Estimated by a model fitted to DFT

ML-HSE06 gives Li_{Hf}–Mo_{Hf} in baddeleyite-type hafnium(IV) oxide (remark: shallow levels aren't counted) an E(2+/+) - E_VBM of 0.71 eV.